Surrogate-model predictions

- NaCl-type ThGe(100)/orthorhombic SrCaSn(001): ML-estimated r²SCAN+rVV10 (remark: this method failed a lab check: work of separation) work per unit area to separate the interface into two free surfaces 1.1 J m⁻²
- Pnma SrNbO3(010) on R-3m LiPb(10-11): ML-estimated r²SCAN+rVV10 work per unit area to separate the interface into two free surfaces 1.34 J m⁻²
- I4/mmm In(110) on F-43m YNiSb(110): ML-estimated r²SCAN+rVV10 (remark: this method failed a lab check: work of separation) work per unit area to separate the interface into two free surfaces 1.53 J m⁻²
- Fm-3m PrH2(110) on Pm-3m KMgF3(100): ML-estimated r²SCAN+rVV10 (remark: this method failed a lab check: work of separation) work per unit area to separate the interface into two free surfaces 0.63 J m⁻²
- I4/mmm Hf3Te2(001) on P63/mmc Ti2AlN(0001): ML-estimated r²SCAN+rVV10 work per unit area to separate the interface into two free surfaces 2.04 J m⁻²
- HfO$_2$($\bar{1}$11) (baddeleyite structure) covered by Sr(111): ML-estimated r²SCAN+rVV10 (remark: this method failed a lab check: a work of adhesion's change between two substrates) reversible work per unit area to separate the interface into two free surfaces 1.04 J m⁻²
- hexagonal Cd(10$\bar{1}$0)/hexagonal LiO(0001): ML-estimated r²SCAN+rVV10 (remark: this method failed a lab check: work of separation) work per unit area to separate the interface into two free surfaces 0.84 J m⁻²
- CsCl-type ThTe(110)/cubic PdCu$_3$(110): ML-estimated r²SCAN+rVV10 work per unit area to separate the interface into two free surfaces 3.04 J m⁻²